compound, theory, remark, mean coordination number
"melt-quenched amorphous arsenic-antimony-selenium (12 at.% As, 28 at.% Sb and 60 at.% Se)", ML-r²SCAN+rVV10, a learned potential made the glass, 2.5
melt-quenched amorphous SiC0.754 (density 2.216 g/cm³), ML-r²SCAN+rVV10, a learned potential made the glass; the potential biases the coordination, 3.8
amorphous tungsten-antimony (73 at.% W and 27 at.% Sb), ML-r²SCAN+rVV10, a learned potential made the glass, 10.5
"melt-quenched amorphous zirconium-silicon-oxygen (26 at.% Zr, 67 at.% Si and 7 at.% O, density 2.239 g/cm³)", ML-r²SCAN+rVV10, a learned potential made the glass; the potential biases the coordination, 5.0
"melt-quenched amorphous gallium-tin-selenium-sulfur (30 at.% Ga, 21 at.% Sn, 26 at.% Se and 23 at.% S)", ML-r²SCAN+rVV10, a learned potential made the glass, 3.2
"melt-quenched amorphous gallium-arsenic-antimony-selenium (6 at.% Ga, 54 at.% As, 14 at.% Sb and 26 at.% Se)", ML-r²SCAN+rVV10, a learned potential made the glass, 2.9
amorphous Ni76Ta11C13, ML-r2SCAN meta-GGA, a learned potential made the glass, 11.5
amorphous Si55C21H13N11 at 2.122 g/cm³, ML-r²SCAN+rVV10, a learned potential made the glass; the potential biases the coordination, 3.7
amorphous Fe78Zr10Si8P4, ML-r2SCAN meta-GGA, a learned potential made the glass, 12.5
"melt-quenched amorphous indium-germanium-antimony-selenium (78 at.% In, 6 at.% Ge, 6 at.% Sb and 10 at.% Se)", ML-r²SCAN+rVV10, a learned potential made the glass, 5.1
"melt-quenched amorphous phosphorus-hydrogen (79 at.% P and 21 at.% H, density 2.102 g/cm³)", ML-r²SCAN+rVV10, a learned potential made the glass; the potential biases the coordination, 3.5
amorphous Fe67Co11Sr17Si5, ML-r2SCAN meta-GGA, a learned potential made the glass, 11.5
"amorphous indium-potassium-arsenic (58 at.% In, 31 at.% K and 11 at.% As)", ML-r²SCAN+rVV10, a learned potential made the glass, 7.0
"melt-quenched amorphous hafnium-arsenic-selenium (51 at.% Hf, 21 at.% As and 28 at.% Se)", ML-r²SCAN+rVV10, a learned potential made the glass, 8.2
"amorphous iron-tantalum-phosphorus (59 at.% Fe, 15 at.% Ta and 26 at.% P)", ML-r2SCAN meta-GGA, a learned potential made the glass, 11.8
amorphous Sb21Ge13S66, ML-r²SCAN+rVV10, a learned potential made the glass, 2.5